Properties predicted by machine learning (not simulated directly).

When KZnN2H3 (Pnma, no. 62) is calculated with ML-r2SCAN shifted to the HSE06 gap, the predicted energy difference ΔE (absorption onset minus band gap) is 0.100 eV. We ran ML-r2SCAN+rVV10 shifted to the HSE06 gap on BaKPS4 (Pnma, no. 62) and found that its predicted energy difference ΔE (absorption onset minus band gap) is 0.619 eV. We ran ML-r2SCAN shifted to the HSE06 gap on Sr2CeSnO6 (P21/c) and found that its predicted energy difference ΔE (absorption onset minus band gap) is 0.216 eV. When CsNdMnS3 (Cmcm) is calculated with ML-r2SCAN+rVV10 shifted to the HSE06 gap (remark: 4f levels left out), the predicted energy difference ΔE (absorption onset minus band gap) is 0.165 eV. We ran ML-r2SCAN shifted to the HSE06 gap on CdZnSe2 (P-4m2) and found that its predicted energy difference ΔE (absorption onset minus band gap) is 0.040 eV. We ran ML-r2SCAN shifted to the HSE06 gap on CaMgO2 (Pnma, no. 62) and found that its predicted energy difference ΔE (absorption onset minus band gap) is 0.167 eV. When NpRb5Se5 (C2/m, no. 12) is calculated with ML-r2SCAN+rVV10 shifted to the HSE06 gap, the predicted energy difference ΔE (absorption onset minus band gap) is 0.097 eV. We ran ML-r2SCAN+rVV10 shifted to the HSE06 gap on RbMgAlAs2 (Cmme) and found that its predicted energy difference ΔE (absorption onset minus band gap) is 0.296 eV. We ran ML-r2SCAN+U shifted to the HSE06 gap on ScTlO3 (Pnma, no. 62) and found that its predicted energy difference ΔE (absorption onset minus band gap) is 0.309 eV. We ran ML-r2SCAN shifted to the HSE06 gap on PdMg4O6 (R-3c, no. 167) and found that its predicted energy difference ΔE (absorption onset minus band gap) is 0.198 eV. When In4RaSe7 (Pmn21, no. 31) is calculated with ML-r2SCAN shifted to the HSE06 gap, the predicted energy difference ΔE (absorption onset minus band gap) is 0.114 eV. We ran ML-r2SCAN shifted to the HSE06 gap on Ba2GaW3ClO12 (P-1) and found that its predicted energy difference ΔE (absorption onset minus band gap) is 0.077 eV. When InTl2NaCl4 (P2/m, no. 10) is calculated with ML-r2SCAN+rVV10 shifted to the HSE06 gap, the predicted energy difference ΔE (absorption onset minus band gap) is 0.156 eV. When Th2P2Te (I4/mmm) is calculated with ML-r2SCAN shifted to the HSE06 gap, the predicted energy difference ΔE (absorption onset minus band gap) is 0.505 eV. When SnIn2Se2Te2 (Ama2, no. 40) is calculated with ML-r2SCAN+rVV10 shifted to the HSE06 gap, the predicted energy difference ΔE (absorption onset minus band gap) is 0.291 eV. When hexagonal holmium manganite (P63cm, no. 185) is calculated with ML-r2SCAN+U shifted to the HSE06 gap (remark: 4f levels left out), the predicted energy difference ΔE (absorption onset minus band gap) is 0.119 eV.